Estimates for ideal, clean interfaces

hcp Tl(10-11) grown on bcc Mo(110) was studied in ML-r2SCAN+rVV10, where its work of separation equals 2.28 J/m².
I4/mmm In(101) on Fd-3m ZnFe2O4(110) was studied in ML-r2SCAN+rVV10 (remark: this method failed a lab check: work of separation), where its work of separation equals 1.25 J/m².
Within ML-r2SCAN+rVV10, orthorhombic Ni2Ge(001) grown on CsCl-type NdCd(100) is found to have a work of separation of 3.75 J/m².
Within ML-r2SCAN+rVV10, rhombohedral CrGeTe3(0001) grown on rhombohedral InSe(0001) is found to have a work of separation of 0.27 J/m².
orthorhombic HfGeTe4(010) grown on rhombohedral KTbS2(0001) was studied in ML-r2SCAN+rVV10, where its work of separation equals 0.23 J/m².
D03 Fe3Si(111) grown on tetragonal KN3(100) was studied in ML-r2SCAN+rVV10 (remark: this method failed a lab check: work of separation), where its work of separation equals 0.92 J/m².
tetragonal Cu2CdSiTe4(001) grown on orthorhombic RuP2(101) was studied in ML-r2SCAN+rVV10, where its work of separation equals 1.2 J/m².
Within ML-r2SCAN+rVV10, cubic YPd3(110) grown on orthorhombic BiInO3(100) (remark: this method failed a lab check: work of separation) is found to have a work of separation of 2.18 J/m².
Within ML-r2SCAN+rVV10, Ti(0001) on SrVO3(110) (cubic perovskite structure) (remark: this method has passed no lab check, and failed one on pairs that react) is found to have a work of separation of 3.45 J/m².
Within ML-r2SCAN+rVV10, Pm-3m Cu3Au(100) on Pbca HfO2(010) (remark: this method failed a lab check: work of separation) is found to have a work of separation of 1.62 J/m².
Within ML-r2SCAN+rVV10, cubic NbO(100) grown on rock-salt MgO(100) (remark: this method failed a lab check: work of separation) is found to have a work of separation of 2.33 J/m².
Within ML-r2SCAN+rVV10, Tl(0001) in contact with scheelite-type SrMoO4(001) (remark: this method failed a lab check: a work of adhesion's change between two substrates) is found to have a work of separation of 0.41 J/m².